At the ML-r²SCAN level, La2Ni4InAl [P-3m1] shows a Drude plasma frequency of 4.4 eV.
At the ML-r²SCAN level, orthorhombic Hf2LaNi4Au4 [No. 38] shows a Drude plasma frequency of 3.2 eV.